Rough figures, taken from calculations and perturbed at random.

In approximate HSE06, the partition energy (inside In0.25Ga0.75As less inside GaAs) associated with the In0.25Ga0.75As/GaAs(001) heterojunction with an interfacial Se_As defect (1.56×10¹⁴ atoms/cm²) is -0.26 eV.
Result for F as an interstitial at the interface of Si0.5Ge0.5 on Si(110) (1.19×10¹⁴ per cm²) (remark: the alloy is an ordered stand-in), approximate r²SCAN level, partition energy (inside Si0.5Ge0.5 less inside Si): -0.14 eV.
According to approximate r²SCAN, the partition energy (inside Si less inside Si0.75Ge0.25) for substitutional S on Ge or Si sites at the Si/Si0.75Ge0.25(001) heterointerface (1.66×10¹⁴ atoms/cm²) (remark: the alloy is an ordered stand-in) equals about -0.1 eV.
[approximate r²SCAN] The partition energy (inside GaAs less inside Ge) for interstitial oxygen at the interface of GaAs grown on (110)-oriented germanium (1.46×10¹⁴ atoms/cm²) is 0.40 eV.
The approximate r²SCAN number for the partition energy (inside Si0.5Ge0.5 less inside Si) of interstitial lithium at the interface of Si0.5Ge0.5 grown on (110)-oriented silicon (1.19×10¹⁴ atoms/cm²) (remark: the alloy is an ordered stand-in) is about -0.01 eV.
The approximate HSE06 number for the partition energy (inside Si0.5Ge0.5 less inside Si) of O as an interstitial at the interface of Si0.5Ge0.5 on Si(110) (1.19×10¹⁴ per cm²) (remark: the alloy is an ordered stand-in) is -0.19 eV.
For F as an interstitial at the interface of Si0.5Ge0.5 on Si(110) (1.19×10¹⁴ per cm²) (remark: the alloy is an ordered stand-in), we find the approximate r²SCAN partition energy (inside Si0.5Ge0.5 less inside Si) to be about -0.1 eV.
For Sn replacing Ge or Si at the interface between Si0.5Ge0.5 and the Si(110) substrate (1.19×10¹⁴ atoms/cm²) (remark: the alloy is an ordered stand-in), the approximate HSE06 partition energy (inside Si0.5Ge0.5 less inside Si) is -0.08 eV.
As for Zn in place of Ge or Si at the interface of Si0.5Ge0.5 on Si(111) (1.95×10¹⁴ per cm²) (remark: the alloy is an ordered stand-in), the partition energy (inside Si0.5Ge0.5 less inside Si) with approximate r²SCAN comes out at -0.48 eV.
If you need the partition energy (inside Ge less inside Si) for aluminum substituted for germanium or silicon at the interface of Ge grown on Si(110) (1.59×10¹⁴ atoms/cm²), approximate r²SCAN gives -0.8 eV.
For the partition energy (inside Si0.5Ge0.5 less inside Si) of In replacing Ge or Si at the interface between Si0.5Ge0.5 and the Si(001) substrate (1.69×10¹⁴ atoms/cm²) (remark: the alloy is an ordered stand-in), approximate r²SCAN yields about -0.46 eV.
At the approximate HSE06 level, the partition energy (inside In0.5Al0.5P less inside In0.5Ga0.5P) for Be in place of Al, Ga or In at the interface of In0.5Al0.5P on In0.5Ga0.5P(001) (1.55×10¹⁴ per cm²) is about 0.1 eV.
In approximate HSE06, the partition energy (inside Si0.5Ge0.5 less inside Si) associated with Sb replacing Ge or Si at the interface between Si0.5Ge0.5 and the Si(111) substrate (1.95×10¹⁴ atoms/cm²) (remark: the alloy is an ordered stand-in) is about 0.09 eV.
The short answer is that the approximate r²SCAN partition energy (inside In0.5Ga0.5P less inside GaAs) for the Mg-on-Ga or Mg-on-In substitutional defect at the interface of In0.5Ga0.5P on (001) GaAs (1.56×10¹⁴ atoms/cm²) is 0.0 eV.
If you need the partition energy (inside AlN less inside GaN) for the AlN/GaN(0001) heterojunction with an interfacial C_N defect (2.85×10¹⁴ atoms/cm²), approximate r²SCAN gives 1.3 eV.
Note that the approximate r²SCAN partition energy (inside GaAs less inside Ge) for interstitial fluorine at the interface of GaAs grown on (001)-oriented germanium (1.55×10¹⁴ atoms/cm²) is -0.12 eV.
In the approximate r²SCAN description of the AlAs/GaAs(001) heterojunction with an interfacial Se_As defect (1.56×10¹⁴ atoms/cm²), the partition energy (inside AlAs less inside GaAs) is -0.08 eV.
Note that the approximate HSE06 partition energy (inside Ge less inside Si) for interstitial F at the Ge/Si(110) interface (1.59×10¹⁴ atoms/cm²) is about 0.03 eV.
